Estimates, from a fitted model

# ML-estimated band gap [eV]; ML-estimated thermal conductivity κ [W/(m K)]; ML-estimated Debye temperature θ_D [K]; ML-estimated average volume per atom [Å³ per atom]; ML-estimated relative permittivity
Rb6Sr3Ge3H4S14 is 3.25, 0.72, 205, 25.8, 8.3
Bi2IClS1.8O0.2 is 1.60, 0.61, 149, 27.2, 45.7
DyLiTeO5 is 4.17, 2.56, 452, 11.92, 14.7
YCu2Cl4 is 3.41, 0.74, 203, 22.9, 7.7
OsSb1.7P0.3 (Pnnm) is 0.39, 7.9, 343, 20.1, 30.1
Na0.3K0.7AsS2 (Cc) is 2.29, 1.05, 201, 26.2, 11.3
In0.87Ga0.13As is 0.49, 8.2, 250, 27.2, 15.0
PtBe3Se2Cl3.76F0.24 is 2.35, 2.55, 218, 20.9, 6.2
Rb2.92K0.08Cd2I7 is 3.28, 0.342, 109, 42.7, 7.3
CdGeAs1.98Sn0.02 is 0.58, 4.49, 245, 24.9, 15.6
BaLi12ZrTa3N11 is 2.78, 2.74, 476, 11.38, 18.2
EuAl2As2 is 0.76, 6.0, 305, 24.0, 14.1
SrHf(AsS4)2 is 2.12, 1.11, 230, 24.3, 12.6
SrFe2Sb2O7 is 1.89, 2.30, 418, 12.92, 17.4
Rb2Pb3C3O9F2 is 4.28, 0.82, 243, 15.54, 20.6
DyCl2.9Br0.1 is 5.94, 1.03, 196, 27.1, 7.9